Estimates, from a fitted model

# ML-estimated band gap [electronvolts]; ML-estimated thermal conductivity [W/mK]; ML-estimated microhardness [GPa]
Ga2La6Nb3Li3O21: 3.98 1.6 7.2
K2VAgS3.2O0.8: 1.86 0.76 1.35
AgBe2S4: 1.96 2.8 3.05
yttrium neodymium chromium oxide (Y0.04Nd0.96CrO3): 3.11 4.3 12.7
Sn0.835Cr0.1474Te: 0.12 1.1 0.89
ZnLuPO: 2.01 3.9 7.9
In0.88Ga0.12As: 0.49 8 3.97
orthorhombic YPS (space group Pnma, orthorhombic): 1.37 3.6 5.1
sodium titanium silver selenide (NaTiAg3Se4): 1.63 0.47 1.47
Ru0.96Nb0.04I2O: 0.63 2.0 2.46
gold bismuth oxide (AuBiO3): 1.81 2.3 3.97
aluminum gallium phosphide (Al0.08Ga0.92P): 2.27 31 8.6
cesium sodium phosphide (CsNa2P): 1.03 1.0 1.28
Sn8Se1.31Te13.69: 0.46 0.78 0.98
Tl6TeI4: 1.77 0.31 0.412
Cd3Al6Sm2BaS16: 3.05 0.8 3.32
Tl2SeBr6: 2.04 0.47 0.63
ErBr0.1Cl2.9: 6.13 1.4 1.07
cesium potassium sulfide (Cs0.03K0.97S): 2.36 1.2 0.81
potassium strontium lanthanum oxide (KSrLa5O9): 4.99 1.5 6.5
SrCu0.4Tl1.6GeSe4 (space group I-42m): 1.57 0.37 1.44
cubic magnesium zirconium trioxide (MgZrO3) (space group Pm-3m, cubic): 5.48 7.4 11.6
KRbI2Se8: 1.87 0.60 0.81
zinc gallium silver sulfide (Zn2GaAgS4): 2.81 2.3 2.71
K2Ti0.95Zr0.05TeO6: 2.94 4.5 7.3
monoclinic MnBr2O6 (space group P21, monoclinic): 2.57 2.3 2.92
titanium iron germanide (TiFe2Ge): 0.37 20 8.4
Rb2SeBr6: 2.05 0.56 0.79
Cr0.03Ge0.97Te: 0.65 1.8 1.08
potassium tantalum oxide (K2Ta4O11): 3.94 2.7 7.6
orthorhombic CsPbI1.83Br1.17 (space group Pnma, orthorhombic): 2.06 0.24 0.450
CsBiPdSe3: 0.73 0.58 1.08